SnNiSr2 [P21/m, no. 11] was studied in ML-DFT-r2SCAN, where its Θ_D equals 190 K.